Cu6SrSi2 (P4/mmm, #123) / ML-r2SCAN / lowest plasmon 14.3 eV
MnAl3P2Ru2Rh5 (P1) / ML-r2SCAN / lowest plasmon 21.3 eV
SbRhAuIn (Cmmm, #65) / ML-r2SCAN / lowest plasmon 13.4 eV
Co7Al2Sn (I-42m) / ML-r2SCAN / lowest plasmon 17.4 eV
GaAuRh2 (P4/mmm, #123) / ML-r2SCAN / lowest plasmon 19.4 eV
BaLaMg5Au3 (Cm) / ML-r2SCAN / lowest plasmon 9.7 eV
AlZr3Ba4 (P4/mmm, #123) / ML-r2SCAN / lowest plasmon 9.1 eV
GaZn5Ca6 (Immm, #71) / ML-r2SCAN / lowest plasmon 11.0 eV